Values estimated by a neural network for materials that may not exist:

Compound & Space group & System & Method & Remark & (0/+1) charge transition level above the VBM [eV] \\
\hline
Sr$_2$HgAsP & No. 36 & P vacancy & ML-HSE06 & further charges may be stable & 0.79 \\
Y$_4$Hf$_3$O$_{12}$ (yttrium hafnium oxide) & No. 2 & substitutional Cl on the O site & ML-HSE06 & further charges may be stable & 5.08 \\
scandium niobate & No. 88 & substitutional Fe on the Sc site & ML-HSE06 & further charges may be stable & 0.60 \\
BaGa$_4$O$_7$ (barium gallium oxide) & No. 31 & substitutional Ti on the O site & ML-r2SCAN with HSE06 band edges & further charges may be stable & 3.89 \\
BaAg2Se2 & Pnma & interstitial Ba & ML-HSE06 & further charges may be stable & 1.49 \\
indium(III) phosphide & No. 216 & substitutional Be on the In site & ML-HSE06 & further charges may be stable & 0.01 \\
YCuSe2 & C2/m & Zr on Y's site & ML-r2SCAN with HSE06 band edges & further charges may be stable & 1.31 \\
Hf$_2$RhIrAs$_2$ (hafnium rhodium iridium arsenide) & No. 6 & As vacancy & ML-DD-RSH-CAM & further charges may be stable & 0.40 \\
Pb$_5$Ti$_5$O$_{14}$ (lead titanium oxide) & No. 1 & substitutional N on the O site & ML-HSE06 & further charges may be stable & 0.01 \\
YAgS$_2$ (yttrium silver sulfide) & No. 14 & substitutional Sr on the Ag site & ML-HSE06 & further charges may be stable & 2.32 \\
LiLu$_2$AgMg$_8$S$_{12}$ & No. 1 & substitutional Sr on the Ag site & ML-DD-RSH-CAM & further charges may be stable & 3.91 \\
CdZnSe2 & R3m & Zn on Se's site & ML-HSE06 & further charges may be stable & 1.33 \\